Output of a DFT surrogate for real and hypothetical materials (not calculations)

1. Gd<sub>3</sub>Al<sub>4</sub>Fe<sub>12</sub>Co<sub>2</sub>Ni<sub>3</sub> (P6<sub>3</sub>/mmc): ML-r²SCAN fractional change in magnetic moment per fractional change in volume 0.56
2. Fe<sub>3</sub>Co<sub>2</sub>Ge<sub>3</sub> (R3m): ML-r²SCAN fractional change in magnetic moment per fractional change in volume 1.03
3. MnCu<sub>4</sub>In (F-43m): ML-r²SCAN fractional change in magnetic moment per fractional change in volume 0.30
4. ZnFe<sub>5</sub> (P6/mmm): ML-r²SCAN fractional change in magnetic moment per fractional change in volume 0.60